Mo4NbSi [R32] | ML-r2SCAN | unscreened plasma frequency: 4.87 eV
Ag2Be2Y [C2/m] | ML-r2SCAN | unscreened plasma frequency: 4.78 eV
Ba2IrZn2 [Immm] | ML-r2SCAN | unscreened plasma frequency: 3.40 eV
La4Rh3Si [Pmm2] | ML-r2SCAN | unscreened plasma frequency: 2.90 eV
Ag2Al4Ga5 [C2/m] | ML-r2SCAN | unscreened plasma frequency: 6.59 eV
Ca3Si2Zn [P2_1/m] | ML-r2SCAN | unscreened plasma frequency: 1.07 eV
Li5Te4 [Pmm2] | ML-r2SCAN, from the Fermi surface | average plasma frequency: 3.79 eV
La2N10Ta3Ti4 [P2_1/c] | ML-r2SCAN | unscreened plasma frequency: 2.66 eV
Ga4Mg7Sr3 [C2/m] | ML-r2SCAN | unscreened plasma frequency: 3.31 eV
Ga3Ni2Rh3 [Pm] | ML-r2SCAN | unscreened plasma frequency: 3.41 eV
Ge8Li3Mg4Mn [I4/mmm] | ML-r2SCAN | unscreened plasma frequency: 5.22 eV
Al5Hf4Ni2 [P2/m] | ML-r2SCAN | unscreened plasma frequency: 3.33 eV
AgAsIr2 [R3m] | ML-r2SCAN | unscreened plasma frequency: 5.60 eV
Sc4VZnGe5Pt6 [C2] | ML-r2SCAN | unscreened plasma frequency: 1.78 eV
Ge2Ru3 [I4/mmm] | ML-r2SCAN | unscreened plasma frequency: 5.59 eV
PtRh2Sc4Ti [R-3m] | ML-r2SCAN | unscreened plasma frequency: 2.95 eV
LiYSc2S4 [Cmmm] | ML-r2SCAN | unscreened plasma frequency ωp from the r²SCAN functional: 4.40 eV
Ag10CaLa5Pt7 [Pmmm] | ML-r2SCAN | unscreened plasma frequency: 3.49 eV
Ca2Ni4SiZn3 [P-4m2] | ML-r2SCAN | unscreened plasma frequency: 4.40 eV
CuV9 [Cmmm] | ML-r2SCAN | unscreened plasma frequency: 4.11 eV
Zr6SnSi2 [P-62m] | ML-r2SCAN | unscreened plasma frequency: 2.67 eV
AuIn4Mg5 [P4/mmm] | ML-r2SCAN | unscreened plasma frequency: 8.51 eV
Ru3Y3Zn8 [Immm] | ML-r2SCAN | unscreened plasma frequency: 3.32 eV
AgGa4OsSc2 [Amm2] | ML-r2SCAN | unscreened plasma frequency: 3.59 eV
Co6DySr6 [P6/mmm] | ML-r2SCAN | unscreened plasma frequency: 1.82 eV
ScHfSbSe [R3m] | ML-r2SCAN | unscreened plasma frequency: 2.00 eV
Au6Cu5Rh [Cmmm] | ML-r2SCAN | unscreened plasma frequency: 5.37 eV
Bi4Ir2ScSe3Zr [R-3m] | ML-r2SCAN+rVV10 | unscreened plasma frequency: 2.89 eV
Cr2GeNb4 [Aea2] | ML-r2SCAN | unscreened plasma frequency: 2.20 eV
AgGa4Ni5 [I4/mmm] | ML-r2SCAN | unscreened plasma frequency: 6.02 eV
Ga3Mn4Zn9 [R3m] | ML-r2SCAN | unscreened plasma frequency: 3.66 eV
ordered Sc2Ge0.5Si0.5Co [P2/m] | ML-r2SCAN | unscreened plasma frequency: 2.49 eV